{"formula": "Ta2Ti2Cu3Te2O16", "sg": "#12", "xc": "ML-r2SCAN", "predicted gap slope with log volume [eV]": -0.29}
{"formula": "Zr2PC", "sg": "P63/mmc", "xc": "ML-r2SCAN", "mean sound speed [km/s]": 4.94}
{"formula": "C30H22N8O2", "sg": "#2", "xc": "ML-r2SCAN with spin–orbit coupling", "r2SCAN gap with the coupling [eV]": 2.17}
{"formula": "MnTaMoS", "sg": "#99", "xc": "ML-r2SCAN", "volume [Å³/atom]": 15.2}
{"formula": "Na5Ge3", "sg": "#193", "xc": "ML-r2SCAN", "interband ε2 (0.5 eV)": 14.4}
{"formula": "La6Ir2PtSe15", "sg": "P1", "xc": "ML-r2SCAN+rVV10", "vibrational free energy (298 K) [meV/atom]": -41}
{"formula": "KGdMnTe3", "sg": "#63", "xc": "ML-HSE06", "predicted band gap with spin-orbit coupling [eV]": 1.97}
{"formula": "Li8La9Se6N3O9", "sg": "#11", "xc": "ML-r2SCAN and HSE06", "total infrared intensity [km/mol]": 22924}